Machine-learning estimates, not calculations

{"compound": "polar orthorhombic HfO2", "space_group": "Pca21", "system": "lithium replacing a hafnium atom next to substitutional magnesium on the hafnium sublattice", "method": "estimated HSE06", "binding energy for all-neutral constituents [eV]": 1.54}